Surrogate-model predictions

| Compound | Symmetry | System | Method | Result |
|---|---|---|---|---|
| 4H-SiC | - | Be_i-N_i complex | ML-HSE06 | charge-neutral pair binding energy 2.13 eV |
| monoclinic HfO2 | - | vacancy of O next to interstitial Fe | surrogate HSE06 | binding energy associated with v_O(-1) + Fe_i(0) → v_O–Fe_i(-1) 1.28 eV |
| diamond cubic Si | Fd-3m | I at a site normally held by Si adjacent to a vacancy left by a missing Si atom | ML-estimated HSE06 | binding energy (positive if they attract) (between neutral defects) 3.63 eV |
| wurtzite GaN | P63mc | O_N-Be_i pair | estimated HSE06 | fixed-charge binding energy for O_N(+1) + Be_i(+2) + 2 e⁻ → O_N–Be_i(+1) 0.04 eV |